ML estimates for real and hypothetical materials (not calculations):

ML-r2SCAN meta-GGA run on CaCuZn4(10-10) (space group P-6m2) finished: work function = 3.2 eV
ML-r2SCAN+rVV10 run on BaYNb2Rh2(103) (space group I4/mmm) finished: work function = 3.0 eV